Estimates, from a fitted model

# ML-estimated band-gap energy [eV]; ML-estimated total thermal conductivity [W m⁻¹ K⁻¹]; ML-estimated formation enthalpy [eV/at.]
MoP2FeO8 (C2/c): 2.15, 4.3, -2.23
WCu2SeO7: 2.53, 2.0, -1.33
AgInSe2O6: 3.68, 1.6, -1.08
RuCa2MgO6: 0.73, 3.4, -2.42
SrBiI0.8Cl0.2O2: 3.12, 1.0, -2.00
GaAs0.98N0.02: 1.27, 19, -0.40
V2Ti3Gd2Se2O12: 1.33, 2.0, -2.94
Mg0.4Mn0.6SiN2: 3.69, 10, -1.19
Cd2P3Br0.4Cl0.6: 1.96, 1.7, -0.45
CaEu2Ge2S6O: 2.27, 1.2, -1.71
Bi8Ca4Se9S7: 0.70, 0.9, -0.86
MoHo6Sr2O14: 3.15, 1.7, -3.50
CsPb0.26Sn0.74I3: 1.29, 0.31, -1.04
ZrTl2PbSe3.4S0.6: 1.05, 0.49, -0.86
KRb2SmCl6: 6.17, 0.9, -2.43
Mn2Li2Si2O7 (P21/c): 5.09, 2.7, -2.72
rubidium strontium phosphate: 7.44, 1.6, -3.01
NaSr2AlC4N8: 4.29, 2.5, -0.69
Er4P6Hg3H3O18: 4.46, 1.6, -2.46
Hf3P2Se11: 1.43, 2.1, -0.86
Na2AgP: 1.24, 1.5, -0.38
Pd2Tl2O7: 1.24, 6.1, -0.65
Dy4Ti(SO)4: 0.96, 1.7, -3.03
AgAl3K2S6: 3.40, 1.0, -1.36